Q: What does ML-r²SCAN+rVV10 with HSE06 band edges give for a tetragonal PbTiO₃(100)/trigonal CaSb₂O₆(101̄2) junction?
A: The valence offset (film less substrate) is 2.10 eV.

Q: What does ML-DFT (r2SCAN) give for SrCaY₂Sc₂Te₈ (space group P1̄)?
A: The mean electron mass is 0.64 electron masses.